Estimates for ideal, clean interfaces

[ML-predicted r2SCAN+rVV10] Fm-3m ErAs(100) on C2/m As2Te3(100) (remark: this method failed a lab check: work of separation): work of separation = 0.45 J/m²
[ML-predicted r2SCAN+rVV10] Tl(0001) on LaInO3(100) (orthorhombic perovskite structure) (remark: this method failed a lab check: a work of adhesion's change between two substrates): work of separation = 0.78 J/m²
[ML-predicted r2SCAN+rVV10] Ti₄O₅(101) [I4/m] on a TmAu(100) [Pm3̄m] substrate: work of separation = 3.06 J/m²
[ML-predicted r2SCAN+rVV10] Mo(111) [Im3̄m] on a TiB₂(0001) [P6/mmm] substrate: work of separation = 4.86 J/m²
[ML-predicted r2SCAN+rVV10] Ti₂AlC(0001) [P6₃/mmc] on a BaO(100) [Fm3̄m] substrate (remark: this method failed a lab check: work of separation): work of separation = 1.36 J/m²
[ML-predicted r2SCAN+rVV10] HfB₂(112̄0) [P6/mmm] on a Ca(100) [Fm3̄m] substrate: work of separation = 2.35 J/m²
[ML-predicted r2SCAN+rVV10] BaAg₂(011) [Imma] on a KBr(100) [Fm3̄m] substrate (remark: this method failed a lab check: work of separation): work of separation = 0.4 J/m²
[ML-predicted r2SCAN+rVV10] P21/m ZrS3(001) on Fd-3m MgRh2O4(110): work of separation = 0.94 J/m²
[ML-predicted r2SCAN+rVV10] Pt₃Si(101̄) [C2/m] on a Zr₃Te(100) [I4̄] substrate: work of separation = 4.05 J/m²
[ML-predicted r2SCAN+rVV10] YCu₅(101̄0) [P6/mmm] on a BaTe(100) [Fm3̄m] substrate (remark: this method failed a lab check: work of separation): work of separation = 0.97 J/m²
[ML-predicted r2SCAN+rVV10] Pd₇Se₄(110) [P2₁2₁2] on a ZrPtGe(001) [Pnma] substrate: work of separation = 2.76 J/m²
[ML-predicted r2SCAN+rVV10] R-3m Th3N4(0001) on R-3m GeSb2Te4(0001): work of separation = 0.34 J/m²